Properties predicted by machine learning for known or invented materials (not calculations).

We ran ML-r2SCAN+rVV10 with HSE06 band edges on a hexagonal WC (10$\bar{1}$0) contact on cubic MgSe (100), lattice match 2 (remark: this method failed a lab check) and found that its Schottky barrier Φ$_n$ is 1.30 eV.

When Pm-3m AuZn(110) on P63/m Si3N4(10-10) is calculated with ML-r2SCAN+rVV10 with HSE06 band edges (remark: this method failed a lab check), the Schottky barrier Φ$_n$ is 4.01 eV.

We ran ML-r2SCAN+rVV10 with HSE06 band edges on a cubic PdCu$_3$ (100) contact on hexagonal MoTe$_2$ (0001) (remark: this method failed a lab check) and found that its Schottky barrier Φ$_n$ is 0.40 eV.

We ran ML-r2SCAN+rVV10 with HSE06 band edges on a cubic Mo$_3$Ga (111) contact on hexagonal GaN (10$\bar{1}$0) (remark: this method failed a lab check) and found that its Schottky barrier Φ$_n$ is 1.04 eV.

When Im-3m Mo(110) on Pmn21 Ag3PS4(100) is calculated with ML-r2SCAN+rVV10 with HSE06 band edges (remark: this method failed a lab check), the Schottky barrier Φ$_n$ is 1.17 eV.

We ran ML-r2SCAN+rVV10 with HSE06 band edges on Fm-3m Al(110) on Pa-3 FeS2(100) (remark: this method failed a lab check) and found that its Schottky barrier Φ$_n$ is 0.40 eV.

When an orthorhombic Cu$_3$Sn (021) contact on orthorhombic CaZrO$_3$ (100), lattice match 2 is calculated with ML-r2SCAN+rVV10 with HSE06 band edges (remark: this method failed a lab check), the Schottky barrier Φ$_n$ is 1.84 eV.

We ran ML-r2SCAN+rVV10 with HSE06 band edges on Fm-3m Ni(111) on C2/c LaNbO4(110) (remark: this method failed a lab check) and found that its Schottky barrier Φ$_n$ is 2.24 eV.

We ran ML-r2SCAN+rVV10 with HSE06 band edges on Fm-3m Au(110) on Ia-3d La3Al5O12(110) (remark: this method failed a lab check) and found that its Schottky barrier Φ$_n$ is 2.83 eV.

When a TiSi$_2$ (021) (Cmcm) contact on triclinic In$_4$Sn$_3$O$_{12}$ (001), lattice match 2 is calculated with ML-r2SCAN+rVV10 with HSE06 band edges (remark: this method failed a lab check), the Schottky barrier Φ$_n$ is -0.55 eV.

When C2/m NbAs2(20-1) on R-3m B6O(01-12) is calculated with ML-r2SCAN+rVV10 with HSE06 band edges (remark: this method failed a lab check), the Schottky barrier Φ$_n$ is 1.10 eV.

We ran ML-r2SCAN+rVV10 with HSE06 band edges on a cubic LiZn (100) contact on cubic PbSe (100) (remark: this method failed a lab check) and found that its Schottky barrier Φ$_n$ is -0.35 eV.